formula, space group, case, method, result
MnIr3, I-43d, -, ML-GGA-PBEsol, bulk resistivity at room temperature 50 uOhm cm
1L-WSSe (Se side down) on an IrO2(110) electrode, -, -, ML-r²SCAN+rVV10, unrelaxed work of separation W_sep 0.51 J/m^2
Cs2O14Te2U3, "P-1, triclinic", -, ML-r²SCAN+rVV10, bulk modulus B 32.3 GPa
Cu5PdZn6, "P-3m1, trigonal", -, ML-r²SCAN, formation energy -0.18 eV per atom
Sb2SnTe4, "R-3m, rhombohedral", at 300 K, ML-r²SCAN+rVV10, κ_L (isotopically pure) 1.24 W/mK
N27O9Zr32, "P3m1, trigonal", -, ML-r²SCAN, free-carrier plasma frequency 3.21 eV
Br4K6O, "P4/mnc, tetragonal", -, ML-r²SCAN and r²SCAN+rVV10, electronic part of the relative permittivity (ε_el) 2.52
CdF2(111)/Ta(110) interface, -, -, ML-r²SCAN+rVV10 with HSE06 band edges, Schottky barrier Φ_n 0.19 eV